BaAg2SnSeS3 [P1], F on S's site by ML-r2SCAN+rVV10 with HSE06 band edges (remark: further charges may be stable) → transition level above valence band (0/-1) 0.3 eV
triclinic Mg4 O9 Sb2 [#2], point defect N$_{O}$ by ML-r2SCAN with HSE06 band edges (remark: further charges may be stable) → transition level above valence band (0/-1) 2.5 eV
KZn2AlS4 [I-42m], Ni on Zn's site by ML-DD-RSH-CAM (remark: further charges may be stable) → transition level above valence band (0/-1) 3.4 eV
HgIn4P4S [R3m], Pd on In's site by ML-HSE06 (remark: further charges may be stable) → transition level above valence band (0/-1) 0.6 eV
trigonal Ni1 O2 [#164], vanadium substituting for Ni by ML-r2SCAN+rVV10 with HSE06 band edges (remark: further charges may be stable) → transition level above valence band (0/-1) 2.2 eV
tetragonal B2 Ba1 C2 [#140], point defect B$_{C}$ by ML-r2SCAN with HSE06 band edges (remark: further charges may be stable) → transition level above valence band (0/-1) 0.7 eV
monoclinic As2 Ga2 Sr1 [#10], point defect C$_{As}$ by ML-r2SCAN with HSE06 band edges (remark: further charges may be stable) → transition level above valence band (0/-1) 0.0 eV
monoclinic Ge2 Se6 Si1 [#5], point defect B$_{Ge}$ by ML-HSE06 (remark: further charges may be stable) → transition level above valence band (0/-1) 0.5 eV
monoclinic C$_{16}$H$_{13}$BrOS [#9], point defect N$_{O}$ by ML-HSE06 (remark: further charges may be stable) → transition level above valence band (0/-1) 2.2 eV
orthorhombic Ge1 Mg2 O4 [#62], point defect Al$_{Ge}$ by ML-HSE06 (remark: further charges may be stable) → transition level above valence band (0/-1) 1.3 eV
SrTaF7 [P21/m], Ge on Ta's site by ML-HSE06 (remark: further charges may be stable) → transition level above valence band (0/-1) 1.9 eV
orthorhombic Cl1 O1 Sc1 [#59], point defect C$_{O}$ by ML-HSE06 (remark: further charges may be stable) → transition level above valence band (0/-1) 3.4 eV